# Approximate values from a learned model

## MgSc$_6$Te$_2$ (P$\bar{6}$2m, No. 189), (10$\bar{1}$0) surface plane
ML-r²SCAN+rVV10 results
vacuum work function: 3.4 eV

## ordered AlZnSi$_{0.4}$Sn$_{0.6}$As$_3$ (P$\bar{1}$, No. 2)
ML-r²SCAN+rVV10 results
average lattice thermal conductivity κ$_L$ at room temperature without isotope scattering (Boltzmann transport equation, r2SCAN): 14 W/(m K)

## Al$_2$Cu$_4$Zn$_3$ (P$\bar{1}$, No. 2)
ML-r²SCAN results
Drude plasma frequency: 7.2 eV

## scheelite-type SrZnF$_4$(101) on a tetragonal CuGaSe$_2$(101) substrate
ML-r²SCAN+rVV10 with HSE06 band edges results
hole barrier from the film into the substrate: -4.4 eV

## Cs$_3$I$_4$Tl (R$\bar{3}$m, No. 166)
ML-r²SCAN results
bulk modulus B$_0$: 11 GPa

## Hf12Al6In2Pd3 (P63/mmc)
ML-r²SCAN results
bulk modulus B$_0$: 126 GPa

## MgB$_4$O$_7$ (magnesium tetraborate) (Cmcm, No. 63), (110) surface plane
ML-r²SCAN results
VBM depth below vacuum: 7.0 eV

## N$_{11}$SiTi$_{10}$ (Cmcm, No. 63), (112) surface plane
ML-r²SCAN results
vacuum work function: 3.2 eV